Surrogate-model predictions

P63/mmc Ta2AlC(0001) on P4/mmm CoPt(001) by surrogate r²SCAN+rVV10 → work of separation W_sep 6 J/m2
P-4m2 InGaSb2(100) [zincblende (110)] grown on Cc Cu2GeS3(010) by surrogate r²SCAN+rVV10 → work of separation W_sep 0.6 J/m2
Im-3m W(110) on Pm-3m KMgH3(110) by surrogate r²SCAN+rVV10 (remark: this method failed a lab check: work of separation) → work of separation W_sep 2 J/m2
Pnma SrSnO3(001) grown on F-43m NbFeSb(110) by surrogate r²SCAN+rVV10 → work of separation W_sep 2.5 J/m2
Fm-3m HfB12(100) grown on Fm-3m LaTe(100) by surrogate r²SCAN+rVV10 → work of separation W_sep 2 J/m2
Ir(111) on top of V-terminated V3Si(111) by surrogate r²SCAN+rVV10 (remark: this method has passed no lab check, and failed one on pairs that react) → work of separation W_sep 5.4 J/m2
Fm-3m Yb(100) grown on Pnma SrRuO3(010) by surrogate r²SCAN+rVV10 → work of separation W_sep 4.4 J/m2
Fm-3m Ni(100) on Fm-3m Cu(111) by surrogate r²SCAN+rVV10 → work of separation W_sep 3.9 J/m2
P6_3/mmc Ru(10-10) grown on P-4m2 HgCdTe2(100) [zincblende (110)] by surrogate r²SCAN+rVV10 (remark: this method failed a lab check: work of separation) → work of separation W_sep 2.2 J/m2
P3121 BiPO4(0001) on Fm-3m Rb2TeCl6(111) by surrogate r²SCAN+rVV10 → work of separation W_sep 0.4 J/m2
Pm-3m LaPd3(100) on Pm-3m ScF3(110) by surrogate r²SCAN+rVV10 (remark: this method failed a lab check: work of separation) → work of separation W_sep 0.8 J/m2
Pm-3m YZn(100) grown on Fm-3m Au(110) by surrogate r²SCAN+rVV10 → work of separation W_sep 3.8 J/m2